{"compound": "Ba3Zr2Pd2", "space_group": "C2/m", "method": "ML-DFT-r2SCAN", "Ranganathan–Ostoja-Starzewski anisotropy index": 0.93}
{"compound": "monoclinic C6H4N3KO3S", "space_group": "P2_1/c", "method": "ML-r2SCAN+rVV10", "Ranganathan–Ostoja-Starzewski anisotropy index": 2.9}
{"compound": "trigonal Al1 Ge1 Ti1", "space_group": "P3_212", "method": "ML-DFT-r2SCAN", "Ranganathan–Ostoja-Starzewski anisotropy index": 0.099}
{"compound": "Sr6P3N", "space_group": "I4/m", "method": "ML-r2SCAN+rVV10", "Ranganathan–Ostoja-Starzewski anisotropy index": 1.16}
{"compound": "trigonal Ba2 In1 N10 Nb2 Zr6", "space_group": "P-31m", "method": "ML-DFT-r2SCAN", "Ranganathan–Ostoja-Starzewski anisotropy index": 0.34}
{"compound": "BaSrSb3", "space_group": "Cmcm", "method": "ML-DFT-r2SCAN", "Ranganathan–Ostoja-Starzewski anisotropy index": 1.40}
{"compound": "monoclinic Ba2 Ca8 Ir1", "space_group": "C2/m", "method": "ML-DFT-r2SCAN", "Ranganathan–Ostoja-Starzewski anisotropy index": 1.88}
{"compound": "CaMg2Ag", "space_group": "Pmma", "method": "ML-DFT-r2SCAN", "Ranganathan–Ostoja-Starzewski anisotropy index": 1.58}